Surrogate-model predictions

[ML-HSE06] diamond, nearest-neighbor pair of a Si_C substitution and B at a C site (remark: shallow levels aren't counted): 0/-1 ionization level above the VBM = 1.66 eV
[estimated HSE06] bulk 2H-WSe2, Br occupying one Se site and C occupying one W site side by side (remark: shallow levels aren't counted): ε(0/-1) − E_V = 0.52 eV
[estimated HSE06] α-quartz SiO2 [P3221], interstitial Na atom in the first coordination shell of Be on the Si sublattice: energy released by the reaction Be_Si(-2) + Na_i(+1) → Be_Si–Na_i(-1) = 2.87 eV
[surrogate HSE06] silicon, vacancy of Si next to interstitial C: binding energy (positive if they attract) (v_Si(0) + C_i(+1) → v_Si–C_i(+1)) = 3.17 eV
[ML-estimated HSE06] zinc-blende GaP, interstitial Be next to interstitial H: neutral complex dissociation energy = 1.61 eV
[ML-predicted HSE06] HfO2 [Pca21], nitrogen substituting for oxygen beside silver replacing a hafnium atom (remark: shallow levels aren't counted): ε(0/-1) − E_V = 2.5 eV
[estimated HSE06] wurtzite AlN, P_Al-Co_i pair (remark: shallow levels aren't counted): +3/+1 level, VBM-referenced = 2.79 eV
[estimated HSE06] HfZrO4 [Pc], calcium replacing a hafnium atom paired with an antimony atom occupying a hafnium site, an ordered alloy: binding energy (positive if they attract) (Ca_Hf(-2) + Sb_Hf(-1) → Ca_Hf–Sb_Hf(-3)) = -0.12 eV